Machine-learning estimates, not calculations

orthorhombic Ca2Ge(011) on γ-Sr2GeSe4(100) by surrogate r²SCAN+rVV10 → ideal work of separation (W_sep) 1.38 J m-2
cubic TiW(111) [bcc (111)] on rhombohedral RbTmS2(10-14) by surrogate r²SCAN+rVV10 (remark: this method failed a lab check: work of separation) → ideal work of separation (W_sep) 1.75 J m-2
tetragonal Hf3Si2(110) on hexagonal La(0001) by surrogate r²SCAN+rVV10 → ideal work of separation (W_sep) 3.12 J m-2
trigonal Ta2C(0001) on cubic Ca(110) by surrogate r²SCAN+rVV10 → ideal work of separation (W_sep) 1.91 J m-2
monoclinic Ni3Sn4(001) on orthorhombic Sr2SnS4(010) by surrogate r²SCAN+rVV10 (remark: this method failed a lab check: work of separation) → ideal work of separation (W_sep) 0.6 J m-2
Fm-3m CoSi2(111) on Fd-3m Si(111) by surrogate r²SCAN+rVV10 (remark: this method failed a lab check: work of separation) → ideal work of separation (W_sep) 3.19 J m-2
cubic LaPt2(110) on cubic LaRh2(100) by surrogate r²SCAN+rVV10 → ideal work of separation (W_sep) 2.94 J m-2
cubic MgAu(111) on fcc Cu(100) by surrogate r²SCAN+rVV10 → ideal work of separation (W_sep) 2.45 J m-2
Pm-3m TaIr3(100) on R-3m KLaO2(0001) by surrogate r²SCAN+rVV10 (remark: this method failed a lab check: work of separation) → ideal work of separation (W_sep) 0.59 J m-2
hexagonal YGa2(10-11) on cubic TlBr(110) by surrogate r²SCAN+rVV10 (remark: this method failed a lab check: work of separation) → ideal work of separation (W_sep) 0.8 J m-2
1T-PtTe2(0001) on β-Li3Sb(111) by surrogate r²SCAN+rVV10 (remark: this method failed a lab check: work of separation) → ideal work of separation (W_sep) 0.61 J m-2
face-centered cubic Pd(111) on B1 LiF(100) by surrogate r²SCAN+rVV10 (remark: this method failed a lab check: work of separation) → ideal work of separation (W_sep) 0.45 J m-2
Pb(001) on HfSiO4(101) (zircon structure) by surrogate r²SCAN+rVV10 (remark: this method failed a lab check: a work of adhesion's change between two substrates) → separation work 0.67 J m-2
cubic YIr2(110) on B2 ThTe(110) by surrogate r²SCAN+rVV10 → ideal work of separation (W_sep) 3.76 J m-2
bct In(110) on tetragonal TaRu(111) by surrogate r²SCAN+rVV10 → ideal work of separation (W_sep) 3.2 J m-2
trigonal Ag2F(01-11) on rhombohedral Ti5Al2C3(0001) by surrogate r²SCAN+rVV10 → ideal work of separation (W_sep) 4.08 J m-2
tetragonal MoB(001) on NaCl-type HoN(100) by surrogate r²SCAN+rVV10 (remark: this method failed a lab check: work of separation) → ideal work of separation (W_sep) 2.03 J m-2
cubic HfN(100) on cubic Pd3Sn(100) by surrogate r²SCAN+rVV10 → ideal work of separation (W_sep) 3.32 J m-2
monoclinic TaAs2(20-1) on tetragonal Sr4As2O(001) by surrogate r²SCAN+rVV10 (remark: this method failed a lab check: work of separation) → ideal work of separation (W_sep) 0.97 J m-2
cubic SnF3(100) on cubic KMnF3(100) by surrogate r²SCAN+rVV10 → ideal work of separation (W_sep) 0.64 J m-2
tetragonal V3B2(100) on triclinic Nb2Se9(010) by surrogate r²SCAN+rVV10 (remark: this method failed a lab check: work of separation) → ideal work of separation (W_sep) 3.38 J m-2
face-centered cubic Pd(100) on cubic FeSi(100) by surrogate r²SCAN+rVV10 (remark: this method failed a lab check: work of separation) → ideal work of separation (W_sep) 4.27 J m-2
tetragonal Zr5Te4(100) on cubic ScNiBi(110) by surrogate r²SCAN+rVV10 (remark: this method failed a lab check: work of separation) → ideal work of separation (W_sep) 0.83 J m-2
orthorhombic BaPdS2(010) on hexagonal Al5C3N(0001) by surrogate r²SCAN+rVV10 → ideal work of separation (W_sep) 0.8 J m-2
tetragonal AgGaS2(101) on ReO3-type ScF3(110) by surrogate r²SCAN+rVV10 → ideal work of separation (W_sep) 0.71 J m-2
orthorhombic BaPd(010) on tetragonal PdS(001) by surrogate r²SCAN+rVV10 (remark: this method failed a lab check: work of separation) → ideal work of separation (W_sep) 1.98 J m-2
Pnma Ni2Si(100) on I4/mmm Bi2O2Te(112) by surrogate r²SCAN+rVV10 (remark: this method failed a lab check: work of separation) → ideal work of separation (W_sep) 1.79 J m-2
orthorhombic AlO2H(100) on cubic NaCl(100) by surrogate r²SCAN+rVV10 → ideal work of separation (W_sep) 0.34 J m-2
P213 CoSi(111) on Fd-3m LuRh2(111) by surrogate r²SCAN+rVV10 → ideal work of separation (W_sep) 3.9 J m-2
Fm-3m Cs2PtCl6(100) on C2/c BiVO4(010) by surrogate r²SCAN+rVV10 → ideal work of separation (W_sep) 0.22 J m-2
Ibam SiS2(100) on R-3c Cr2O3(01-12) by surrogate r²SCAN+rVV10 → ideal work of separation (W_sep) 0.3 J m-2
cubic LaPd3(100) on cubic CsCl(100) by surrogate r²SCAN+rVV10 (remark: this method failed a lab check: work of separation) → ideal work of separation (W_sep) 0.61 J m-2